Estimates, from a fitted model

Columns: ML-estimated bulk modulus [GPa]; ML-estimated volume per atom [Å^3]; ML-estimated formation enthalpy [eV/atom]; ML-estimated highest optical phonon frequency [cm⁻¹]
Zn(TiN)2: 185 11.08 -1.4 643
Bi3Si2ClO8: 64 15.11 -2.1 992
FeMg: 72 16.09 0.06 315
SrRe2O8: 28.8 16.29 -2.0 1018
Mg0.95Cd0.05H2SO5: 48.7 9.79 -1.8 3223
Rh4B5: 261 9.75 -0.33 710
In12Te: 39.5 27.3 -0.09 121
Rb2MnO2: 39.1 20.3 -1.7 497
CoBr: 23.3 21.9 -0.48 248
MgP0.6Pd0.65Sb: 71 21.3 -0.51 328
Ta0.8W0.2B: 316 10.96 -0.77 700
PbCr2O4: 135 12.29 -2.0 665
Al5C3: 160 11.63 -0.26 767
CsMgF3: 44.4 16.58 -3.6 460
Ta0.14W0.86B: 351 10.33 -0.44 689
Mg3Y0.08B1.92O6: 133 9.42 -3.0 1325
Cd2Sn: 45.9 25.5 -0.01 109
YbMgC4N7: 60 13.34 -0.48 2303
LiTaN2: 151 10.31 -1.2 711
HgFe2N4: 104 12.79 0.20 932
Be0.8Zn0.2SnSb2: 56 27.9 -0.04 490
LaBiO3: 74 16.50 -2.5 587
SmCoGe3: 100 17.80 -0.57 294
Ge4Rh2O: 143 15.72 -0.64 457
Nb0.97Hf0.03C: 298 11.10 -0.73 585
Ge0.14Pt0.86O2: 235 10.90 -0.75 769
Er3As5P2: 76 21.0 -1.0 340
Sr2LuFe3O8: 138 12.38 -2.6 695
Fe1.091Al1.2784Ga0.6296O4: 202 9.90 -2.6 778
YGe4: 77 20.0 -0.39 243
YPOs: 172 17.55 -1.0 373